# Neural-network predictions for materials that may not exist (not calculations)

When CrMnNbO6 [P42nm] is calculated with ML-r2SCAN+U, the mean phonon frequency is 412 cm-1.
When Ge2SeO4F2 [#1] is calculated with ML-r2SCAN meta-GGA, the mean phonon frequency is 354 cm-1.
We ran ML-r2SCAN+U on Ca2MnO6H6 [#215] and found that its mean phonon frequency is 847 cm-1.
We ran ML-r2SCAN+rVV10 on Ag47TlS24 [#38] and found that its mean phonon frequency is 129 cm-1.
When GaY7S4O8 [#2] is calculated with ML-r2SCAN meta-GGA, the mean phonon frequency is 287 cm-1.
When Ga2GeSe4 [#66] is calculated with ML-r2SCAN+rVV10, the mean phonon frequency is 141 cm-1.
When Ag5CoCrF14 [#2] is calculated with ML-r2SCAN+U, the mean phonon frequency is 231 cm-1.
When NiCd15Si16N32 [#1] is calculated with ML-r2SCAN+rVV10, the mean phonon frequency is 469 cm-1.
We ran ML-r2SCAN meta-GGA on ZnBa2N2 [#14] and found that its mean phonon frequency is 206 cm-1.
We ran ML-r2SCAN meta-GGA on paracelsian-type Ga2SrSi2O8 and found that its mean phonon frequency is 450 cm-1.
When Sr6IrN5 [P63/mcm] is calculated with ML-r2SCAN meta-GGA, the mean phonon frequency is 228 cm-1.
We ran ML-r2SCAN+rVV10 on CeAgKSe3 [#15] and found that its mean phonon frequency is 116 cm-1.
When LaAgONb [#129] is calculated with ML-r2SCAN meta-GGA, the mean phonon frequency is 183 cm-1.
When V2Lu5O12 [#5] is calculated with ML-r2SCAN+U, the mean phonon frequency is 349 cm-1.
We ran ML-r2SCAN meta-GGA on RbCa2ScO3Br2 [#155] and found that its mean phonon frequency is 234 cm-1.
We ran ML-r2SCAN meta-GGA on Cu3CsO2 [#164] and found that its mean phonon frequency is 245 cm-1.
We ran ML-r2SCAN+rVV10 on Cd2SO3 [#140] and found that its mean phonon frequency is 313 cm-1.
We ran ML-r2SCAN+U on VSiF6 [#148] and found that its mean phonon frequency is 382 cm-1.
When PAuGa2Te4 [#82] is calculated with ML-r2SCAN+rVV10, the mean phonon frequency is 135 cm-1.
We ran ML-r2SCAN meta-GGA on Sn10Ga6Al4Mn15 [#69] and found that its mean phonon frequency is 157 cm-1.
We ran ML-r2SCAN meta-GGA on NaBaTeF [#129] and found that its mean phonon frequency is 135 cm-1.
When CsNa(NH2)2 [Pnma] is calculated with ML-r2SCAN+rVV10, the mean phonon frequency is 883 cm-1.
We ran ML-r2SCAN meta-GGA on Se2GaAl [#2] and found that its mean phonon frequency is 181 cm-1.
We ran ML-r2SCAN meta-GGA on PtZnI6 [P-1] and found that its mean phonon frequency is 94 cm-1.
We ran ML-r2SCAN+rVV10 on CuLaSrS3 [#63] and found that its mean phonon frequency is 167 cm-1.
We ran ML-r2SCAN+rVV10 on Ta2ZnH12 [#2] and found that its mean phonon frequency is 980 cm-1.
When CoCu2Ba2O2S2 [#139] is calculated with ML-r2SCAN meta-GGA, the mean phonon frequency is 185 cm-1.
We ran ML-r2SCAN meta-GGA on Au3Y3Sb4 [#220] and found that its mean phonon frequency is 109 cm-1.
We ran ML-r2SCAN+rVV10 on MgSr2AsP [#36] and found that its mean phonon frequency is 166 cm-1.
We ran ML-r2SCAN+rVV10 on BiTmTe3 [#12] and found that its mean phonon frequency is 89 cm-1.
We ran ML-r2SCAN+rVV10 on In(SeO3)I [Pbca] and found that its mean phonon frequency is 291 cm-1.
When HgTl4F4 [#87] is calculated with ML-r2SCAN+rVV10, the mean phonon frequency is 109 cm-1.